{"formula": "Mg3Pd4Cd", "sg": "R-3m", "case": "(11-23) surface", "xc": "ML-DFT-r2SCAN", "work function [eV]": 4.02}
{"formula": "Cr9(PO4)8", "sg": "P-1", "case": "(001) surface", "xc": "ML-DFT-r2SCAN", "work function [eV]": 4.77}
{"formula": "InZr3(221) slab", "sg": "Pm-3n", "xc": "ML-DFT-r2SCAN", "work function [eV]": 3.62}
{"formula": "Pt3Ga2Ge4", "sg": "Pmmn", "case": "(010) surface", "xc": "ML-DFT-r2SCAN", "work function [eV]": 4.75}